Machine-learning estimates, not calculations

formula; case; functional; association energy (isolated defects minus complex) for neutral pair from neutral constituents [eV]
diamond cubic Si; oxygen-lanthanum pair (O_{i}–La_{Si}); ML-predicted HSE06; 0.65